Compound & Space group & System & Functional & Total magnetic moment change ΔM upon vacancy formation [Bohr magnetons] \\
\hline
Mo3Zn2Ge & P4132 & neutral Ge vacancy & ML-DFT-r2SCAN & 0.006 \\
tetragonal RuZrHf & I4mm, #107 & neutral Hf vacancy & ML-DFT-r2SCAN & -0.017 \\